non-crystalline Se65As21S14 / ML-hybrid DFT (HSE06) (remark: a learned potential made the glass) / predicted band gap (tail states excluded) 2.24 eV
CrRh5Pd2 in I4/mmm, no. 139, (001)-oriented surface / ML-DFT (r2SCAN) / surface formation energy 1.93 J/m²
C10H10Cl2N2OS in P-1, no. 2 / ML-r²SCAN+rVV10 / m_e* 5.9 mₑ
BaZnAsF in P4/nmm, no. 129, cobalt atom occupying a zinc lattice site / ML-r²SCAN with HSE06 band edges (remark: further charges may be stable) / acceptor ionization energy (0/1-) 0.76 eV
non-crystalline GeO2-TiO2-WO3 (molar ratio 42:39:19) / ML-r²SCAN+rVV10 (remark: a learned potential made the glass) / volumetric mass density 4.22 g/cm^3
R-3m RbHoO2(0001) on P-3m1 BaMg2Bi2(0001) / ML-r²SCAN+rVV10 with HSE06 band edges (remark: 4f levels left out) / VBO (RbHoO2 − BaMg2Bi2) 0.18 eV
Sb(0001)/Sr-ended orthorhombic perovskite-type SrHfO3(101) interface / ML-r²SCAN+rVV10 with HSE06 band edges / electron injection barrier 3.75 eV
TiNp2O6F2 in P-3m1, no. 164, (0001)-oriented surface, from the bulk band edges / ML-hybrid DFT (HSE06) / ionization potential (IP) 8.35 eV
ZnNiSi2O6 in P2, no. 3, T/K = 300 / ML-DFT (r2SCAN) / κ_L (isotopically pure) 6.7 W m-1 K-1
Ti6InSn in Pm-3, no. 200, (221)-oriented surface / an ML model of the study of adsorption in HSE06 (starting from r²SCAN's structures) / OH adsorption energy (HSE06) -2.52 eV
PdCu3 on CdZnTe2(001) / ML-DFT (r2SCAN) / interface energy E_int 0.79 J/m²
C4H6N4O3S2 in P-1, no. 2 / ML-r²SCAN+rVV10 / effective mass (holes) 6.5 mₑ
CuMn4GeSe8 in F-43m, no. 216, (111)-oriented surface / ML-DFT (r2SCAN) / surface formation energy 0.42 J/m²
Sb2Se3(101) [Pnma]/CaF2(110) [Fm-3m] junction / ML-r²SCAN+rVV10 (remark: this method failed a lab check) / ideal work of separation 0.22 J/m²
Pb9O4I10 in P4/n, (001) surface, from the bulk band edges / ML-hybrid DFT (HSE06) / ionization potential (IP) 6.59 eV
R-3c InBO3(10-11) on P63mc CdS(10-10) / ML-r²SCAN+rVV10 (remark: this method failed a lab check) / ideal work of separation 0.76 J/m²
Ta5VIn2 in P-4m2, no. 115 / ML-DFT (r2SCAN) / formation energy 0.05 eV per atom
Y18Sc2Sb10Rh3 in P1, no. 1, (001)-oriented surface / ML-DFT (r2SCAN) / surface formation energy 0.96 J/m²
NaBrO3 in P213, (201) surface, from the bulk band edges / ML-DFT (r2SCAN) / ionization potential (IP) 7.24 eV
non-crystalline Sr0.5Te0.39Sc0.11O1.16N0.19 / ML-DFT (r2SCAN) (remark: a learned potential made the glass) / predicted E_g (with band tails) 2.60 eV
GdRh3P2 in P-6m2, no. 187 / ML-DFT-PBEsol / electrical resistivity at 300 K 56 micro-ohm cm
LiV3Pd4 in I4/mmm, no. 139, (105)-oriented surface / ML-DFT (r2SCAN) / workfunction 4.13 eV
BaSiN2 in Pnma, at 300 K / ML-DFT (r2SCAN) / κ_L (isotopically pure) 6.6 W m-1 K-1
MgCd3Te8 in P41212 / ML-r²SCAN+rVV10 / bulk modulus B_0 36.2 GPa